Machine-learning estimates, not calculations

{"formula": "tetragonal TiAlN2 (001) [rock salt (100)] deposited on cubic InP (110)", "xc": "surrogate r²SCAN+rVV10", "remark": "this method failed a lab check: work of separation", "work of separation [J m⁻²]": 1.3}
{"formula": "rhombohedral RbDyS2 (10-11) deposited on rhombohedral NaHoS2 (10-14)", "xc": "surrogate r²SCAN+rVV10", "work of separation [J m⁻²]": 0.4}
{"formula": "P6/mmm CoSn(10-10) on Pnma Ru2Si(001)", "xc": "surrogate r²SCAN+rVV10", "work of separation [J m⁻²]": 4.5}
{"formula": "P63mc InN(10-10) on P4/nmm BaHfN2(001)", "xc": "surrogate r²SCAN+rVV10", "work of separation [J m⁻²]": 1.1}
{"formula": "C15 MgCu2 (100) deposited on CsCl-type SmRh (100)", "xc": "surrogate r²SCAN+rVV10", "work of separation [J m⁻²]": 3.6}
{"formula": "tetragonal Nb4O5 (100) deposited on cubic Mg2Sn (110)", "xc": "surrogate r²SCAN+rVV10", "remark": "this method failed a lab check: work of separation", "work of separation [J m⁻²]": 2}
{"formula": "R-3m Sb2Te2Se(0001) on P-3m1 BaMg2P2(0001)", "xc": "surrogate r²SCAN+rVV10", "work of separation [J m⁻²]": 0.6}
{"formula": "vacancy-ordered double perovskite Cs2ZrCl6 (100) deposited on orthorhombic Ca2Ge (001)", "xc": "surrogate r²SCAN+rVV10", "work of separation [J m⁻²]": 0.5}
{"formula": "tetragonal MoO2 (100) deposited on β-Lu2Si2O7 (110)", "xc": "surrogate r²SCAN+rVV10", "remark": "this method failed a lab check: work of separation", "work of separation [J m⁻²]": 0.9}
{"formula": "Na (110)/TaC (001) (rock salt structure) stack", "xc": "surrogate r²SCAN+rVV10", "remark": "this method has passed no lab check, and failed one on pairs that react", "work of separation [J m⁻²]": 0.9}
{"formula": "hexagonal Tm (10-10) deposited on tetragonal HfSiS (001)", "xc": "surrogate r²SCAN+rVV10", "work of separation [J m⁻²]": 2}
{"formula": "Ti(0001) on TiAl-ended Ti3AlN(111) (antiperovskite structure)", "xc": "surrogate r²SCAN+rVV10", "remark": "this method has passed no lab check, and failed one on pairs that react", "work of separation [J m⁻²]": 4.4}
{"formula": "Pbam Ru5Si3(010) on I41/a SrMoO4(001)", "xc": "surrogate r²SCAN+rVV10", "remark": "this method failed a lab check: work of separation", "work of separation [J m⁻²]": 1}
{"formula": "tetragonal SrGa4 (112) deposited on CsCl-type PrCd (100)", "xc": "surrogate r²SCAN+rVV10", "work of separation [J m⁻²]": 2}
{"formula": "α-CdP2 (100) deposited on orthorhombic SnS (100)", "xc": "surrogate r²SCAN+rVV10", "work of separation [J m⁻²]": 0.4}
{"formula": "rock-salt KF (100) deposited on cubic Rb2Se (110)", "xc": "surrogate r²SCAN+rVV10", "work of separation [J m⁻²]": 0.2}
{"formula": "hexagonal Be (0001) deposited on tetragonal MnF2 (101)", "xc": "surrogate r²SCAN+rVV10", "remark": "this method failed a lab check: work of separation", "work of separation [J m⁻²]": 0.9}
{"formula": "Fm-3m CoSi2(111) on Immm RbO(011)", "xc": "surrogate r²SCAN+rVV10", "remark": "this method failed a lab check: work of separation", "work of separation [J m⁻²]": 0.7}
{"formula": "cubic Ta3Al2C (110) deposited on C15 MgCu2 (110)", "xc": "surrogate r²SCAN+rVV10", "work of separation [J m⁻²]": 3.5}
{"formula": "C15 YRh2 (111) deposited on trigonal CaZn2P2 (0001)", "xc": "surrogate r²SCAN+rVV10", "remark": "this method failed a lab check: work of separation", "work of separation [J m⁻²]": 2.4}
{"formula": "tetragonal YSi2 (001) deposited on hexagonal WC (10-11)", "xc": "surrogate r²SCAN+rVV10", "work of separation [J m⁻²]": 3.6}
{"formula": "orthorhombic PtGe (001) deposited on orthorhombic BaSiN2 (010)", "xc": "surrogate r²SCAN+rVV10", "remark": "this method failed a lab check: work of separation", "work of separation [J m⁻²]": 0.7}
{"formula": "fcc Pt (111) deposited on cubic LaP (100)", "xc": "surrogate r²SCAN+rVV10", "remark": "this method failed a lab check: work of separation", "work of separation [J m⁻²]": 2.7}
{"formula": "L21 Co2MnAl (111) deposited on cubic NiMnSb (100)", "xc": "surrogate r²SCAN+rVV10", "work of separation [J m⁻²]": 3.9}
{"formula": "hexagonal Re (0001) deposited on trigonal SrZn2As2 (0001)", "xc": "surrogate r²SCAN+rVV10", "remark": "this method failed a lab check: work of separation", "work of separation [J m⁻²]": 2.4}
{"formula": "Fm-3m ErSb(100) on Pnma Cr3C2(001)", "xc": "surrogate r²SCAN+rVV10", "work of separation [J m⁻²]": 2.5}
{"formula": "MAX-phase Ti2GaN (0001) deposited on fcc Th (111)", "xc": "surrogate r²SCAN+rVV10", "work of separation [J m⁻²]": 3.1}
{"formula": "tetragonal Hf3Te2 (001) deposited on fluorite-type NiSi2 (110)", "xc": "surrogate r²SCAN+rVV10", "work of separation [J m⁻²]": 0.5}
{"formula": "CsCl-type NdCd (100) deposited on cubic TaN (100)", "xc": "surrogate r²SCAN+rVV10", "work of separation [J m⁻²]": 2}
{"formula": "tetragonal CuAu (101) deposited on cubic SrHg (100)", "xc": "surrogate r²SCAN+rVV10", "work of separation [J m⁻²]": 2.2}
{"formula": "Heusler Co2FeSi (111) deposited on A-type Nd2O3 (0001)", "xc": "surrogate r²SCAN+rVV10", "remark": "this method failed a lab check: work of separation", "work of separation [J m⁻²]": 2.4}
{"formula": "cubic Co2MnGa (110) deposited on hexagonal ZrB2 (0001)", "xc": "surrogate r²SCAN+rVV10", "work of separation [J m⁻²]": 4.8}